Properties predicted by machine learning for known or invented materials

Calculations on Ca₂SnSe₄ in Pnma with ML-r2SCAN meta-GGA yield an electronic permittivity by r2SCAN of 5.14.

With ML-HSE06 hybrid DFT, we obtain for KFeAsF₆ in C2 an electronic permittivity of 2.14.

Calculations on CdC₂O₂N₂H₆I₂ in P1̄ with ML-HSE06 hybrid DFT yield an electronic permittivity of 3.09.

With ML-r2SCAN meta-GGA, we obtain for CuScSe₂ in Pmc2₁ an electronic permittivity of 9.8.